Task: estimate the ML-HSE06 + spin-orbit coupling result for the In0.125Al0.75Ga0.125N–MgxZn1−xO (x = 0.375) heterointerface (substrate: Al0.0625Ga0.9375N(0001)).
Answer: predicted Eg(In0.125Al0.75Ga0.125N) 4.0 eV